Compound & Space group & Case & Theory & Remark & Result \\
\hline
melt-quenched amorphous Bi0.5Si0.5Ox & - & - & ML-r²SCAN+rVV10 & a learned potential made the glass & density 5.91 g/cm³ \\
GaAs/Al0.75Ga0.25As0.875Sb0.125 heterojunction, coherently strained to (001)-oriented GaAs0.9375P0.0625 & - & - & ML-HSE06 + spin-orbit coupling & this method failed a lab check & hole barrier from the first layer into the second 0.16 eV \\
melt-quenched amorphous GeZnOx (Ge:Zn = 77:23) & - & - & ML-r²SCAN+rVV10 & a learned potential made the glass & formation energy -1.69 eV/atom \\
Nb2 Pt2 Ru1 & I4/mmm, tetragonal & - & ML-r2SCAN & - & formation energy -0.51 eV per atom \\
Al1 O4 W1 & C2/m, monoclinic & hydrogen in an interstitial position & ML-r²SCAN with HSE06 band edges & further charges may be stable & transition level above valence band (+1/0) 1.73 eV \\
melt-quenched amorphous Nb–Se–S (16 at.% Nb, 5 at.% Se and 79 at.% S) & - & - & ML-r2SCAN & a learned potential made the glass & static dielectric constant 8.3 \\
largely disordered CaZr on amorphous ZrO2 & - & - & ML-r2SCAN & a learned potential made the glass; this method failed a lab check & effective work function 3.52 eV \\
RbLi3Ag2Tl2 & Pm & - & ML-HSE06 & - & estimated band gap 0.00 eV \\
Ac1 Mn1 P4 (111) & F-43m, cubic & - & ML-RPBE & - & adsorption energy of C by RPBE 3.24 eV \\
crystalline Hf3ZrC4 on amorphous Al2O3 & - & - & ML-r2SCAN & a learned potential made the glass; this method failed a lab check & effective work function 4.57 eV \\
Fe1 Ta2 (30-31) & P6/mmm, hexagonal & - & ML-r2SCAN & - & surface energy 2.91 J/m² \\
β-(InxGa1−x)2O3 (x = 0.25)/β-(AlxGa1−x)2O3 (x = 0.25) heterojunction, coherently strained to (010)-oriented β-Al0.25In0.5Ga1.25O3 & - & - & an ML model of a dielectric-dependent hybrid + spin-orbit coupling & this method failed a lab check & electron barrier from the first layer into the second 0.76 eV \\
Al1 Au4 Cu2 Sb1 & R-3m, rhombohedral & - & ML-r²SCAN+rVV10 & - & estimated band gap 0.00 eV \\
As1 Cd1 In1 S1 (01-18) & R3m, rhombohedral & from the bulk band edges & ML-r²SCAN+rVV10 & - & ionization potential 5.29 eV \\
Ge1 Mg1 O11 P4 & P2_1/c, monoclinic & - & ML-r2SCAN & - & static dielectric constant 6.51 \\
Ag15AsAu3Se19Cl4 & P-3m1 & - & ML-rev-vdW-DF2 & - & formation energy -0.10 eV per atom \\